Q: What does ML-r²SCAN+U+rVV10 shifted to the HSE06 gap give for Ca2OH7 in Cm?
A: The maximum theoretical PV efficiency for a 0.5-micrometer-thick absorber (direct absorption only) is 0.3 %.

Task: estimate the ML-r²SCAN+rVV10 shifted to the HSE06 gap result for monoclinic C6H10MnCl4O2 in P2_1/c.
Answer: maximum theoretical PV efficiency for a 0.5-micrometer-thick absorber (direct absorption only) 0.0 %

Task: estimate the ML-r²SCAN+rVV10 shifted to the HSE06 gap result for trigonal AtNa3O in P-3.
Answer: maximum theoretical PV efficiency for a 0.5-micrometer-thick absorber (direct absorption only) 7.5 %

Task: estimate the ML-r²SCAN+rVV10 shifted to the HSE06 gap result for rhombohedral Ba2IN in R-3m.
Answer: maximum theoretical PV efficiency for a 0.5-micrometer-thick absorber (direct absorption only) 12.9 %